Properties predicted by machine learning for real and hypothetical materials (not calculations).

[ML-hybrid DFT (HSE06)] Ca5La3Ni11Sn6 in R3: estimated band-gap energy = 0.0 eV
[ML-hybrid DFT (HSE06)] LaP2O6 in P42/m: estimated band-gap energy = 5.9 eV
[ML-GW (G0W0@r2SCAN)] Rb₃Np₃UB₂MoS₁₂ in Pc, No. 7: estimated band-gap energy = 1.2 eV
[ML-QSGW] Rb₂CdSnTeSe₃ in Cm, No. 8: estimated band-gap energy = 3.1 eV
[ML-hybrid DFT (HSE06)] Al3SbP2 in Imm2: estimated band-gap energy = 1.4 eV
[ML-hybrid DFT (HSE06)] Ag₃InF₆ in P2₁/c, No. 14: estimated band-gap energy = 2.7 eV
[ML-hybrid DFT (HSE06)] Co₃MnO₈ in P6₃mc, No. 186: estimated band-gap energy = 2.3 eV
[ML-hybrid DFT (HSE06)] LiGaGeSe₄ in I4̄, No. 82: estimated band-gap energy = 2.8 eV
[ML-hybrid DFT (HSE06)] K₃ScSb₂ in Ibam, No. 72: estimated band-gap energy = 1.7 eV
[ML-hybrid DFT (HSE06)] SrCaMnWO₆ in C2, No. 5: estimated band-gap energy = 3.1 eV
[ML-hybrid DFT (HSE06)] Y4NiTeO6 in P3m1: estimated band-gap energy = 1.1 eV
[ML-hybrid DFT (HSE06)] Mg₃(BO₃)(OH)₂F in P2₁/m, No. 11: estimated band-gap energy = 6.3 eV
[ML-hybrid DFT (HSE06)] Th₂PtO₆ in Ccce, No. 68: estimated band-gap energy = 3.1 eV
[ML-hybrid DFT (HSE06)] Ba2ThS6 in P42/nmc: estimated band-gap energy = 2.3 eV
[ML-hybrid DFT (HSE06)] K3Ce3PuS8 in R-3m: estimated band-gap energy = 1.0 eV
[ML-hybrid DFT (HSE06)] CsSc₁₄Te₁₇ in Pc, No. 7: estimated band-gap energy = 0.0 eV
[ML-hybrid DFT (HSE06)] Ti(SO₄)(OH)₂ in Pnma, No. 62: estimated band-gap energy = 4.5 eV
[ML-hybrid DFT (HSE06)] Rb₃BSe₃ in R3̄c, No. 167: estimated band-gap energy = 3.1 eV
[ML-hybrid DFT (HSE06)] Li₆LaAs₃ in P6₃mc, No. 186: estimated band-gap energy = 1.3 eV
[ML-G0W0 with spin-orbit coupling] Mg₅Tl₂In₁₂Sn₅As₄P₂₀ in I4̄2m, No. 121: estimated band-gap energy = 1.1 eV
[ML-hybrid DFT (HSE06)] Na₃Sr₈Zr₄Bi₃ in P4/nmm, No. 129: estimated band-gap energy = 0.0 eV
[ML-hybrid DFT (HSE06)] LiNaSc₂Te₄ in P2/m, No. 10: estimated band-gap energy = 1.2 eV
[ML-hybrid DFT (HSE06)] CsNaReS4 in P21/m: estimated band-gap energy = 0.3 eV
[ML-hybrid DFT (HSE06)] CaYF₅ in P2₁2₁2₁, No. 19: estimated band-gap energy = 9.8 eV
[ML-hybrid DFT (HSE06)] Nb₁₀ZnSnO₁₆ in P2₁/c, No. 14: estimated band-gap energy = 0.6 eV
[ML-hybrid DFT (HSE06)] RbPrSe₂ in R3̄m, No. 166 (remark: 4f levels left out): estimated band-gap energy = 2.7 eV
[ML-DD-r2SCANH with spin-orbit coupling] Bi(IO3)(SeO4) in P21/c: estimated band-gap energy = 5.1 eV
[an ML model of an optimally tuned hybrid with spin-orbit coupling] Pt₂Cd₄O₉ in P3̄c1, No. 165: estimated band-gap energy = 1.1 eV
[ML-hybrid DFT (HSE06)] Tl2HfBr2Cl4 in C2/m: estimated band-gap energy = 4.5 eV
[ML-hybrid DFT (HSE06)] K2SiO3 in C2/m: estimated band-gap energy = 5.6 eV
[ML-hybrid DFT (HSE06)] Tl₃Ba₂USe₆ in C2/m, No. 12: estimated band-gap energy = 1.8 eV
[ML-hybrid DFT (HSE06)] C5H3ClCuN2O2 in Pbcm: estimated band-gap energy = 3.0 eV